Estimated by a model fitted to DFT

1. 2H-WSe2, Sc on W's site next to Zn on W's site: ML-HSE06 binding energy (positive if they attract) (between neutral defects) 1 eV
2. zinc-blende GaSb (F-43m), one N atom in place of a host Sb atom next to Y substituting for Ga: surrogate HSE06 defect-pair binding energy for N_Sb(0) + Y_Ga(0) → N_Sb–Y_Ga(0) 0.73 eV
3. C (Fd-3m), single Fe atom replacing C adjacent to the Mg_C substitutional defect: ML-HSE06 binding energy (Fermi level at mid-gap) 5.12 eV
4. hexagonal La2O3, Sn_La-Li_i complex: ML-HSE06 (remark: shallow levels aren't counted) transition level above valence band (-2/-3) 5.23 eV
5. zinc-blende CdTe, diffusing He interstitials carrying total charge 0: ML-r2SCAN hopping barrier for long-range diffusion 0.59 eV
6. rutile SnO2, complex of one Nb atom in place of a host Sn atom and the C-on-O substitution at nearest-neighbour separation: estimated HSE06 binding energy with the Fermi level at mid-gap -0.54 eV
7. 3C-SiC, substitutional Mn on the Si sublattice diffusing with a Si vacancy with charge +3: ML-predicted r2SCAN long-range migration barrier 5.94 eV
8. Si2N2O (Cmc21), 1NN complex of substitutional Ge on the Si site with the Lu-on-Si substitution: ML-HSE06 binding energy (positive if they attract) (Ge_Si(0) + Lu_Si(+1) → Ge_Si–Lu_Si(+1)) 0.26 eV
9. β-Ga2O3, complex of In at a Ga site and a Be atom at an interstitial site: ML-predicted HSE06 (remark: shallow levels aren't counted) +2/0 charge-state transition energy above the VBM 3.99 eV
10. α-GaN, Zn-on-Ga substitution in the first coordination shell of Sb substituting for Ga: ML-predicted HSE06 binding energy with the Fermi level at the valence band's top 0.61 eV
11. HfZrO4 (Pc), rhenium on the hafnium site beside nitrogen substituting for oxygen, an ordered alloy: ML-predicted HSE06 binding energy (positive if they attract) (Fermi level at mid-gap) 1.16 eV
12. bcc Ta, vacancy-assisted I on Ta sites (with V_Ta): surrogate r2SCAN energy barrier for diffusion (excluding formation) 1.21 eV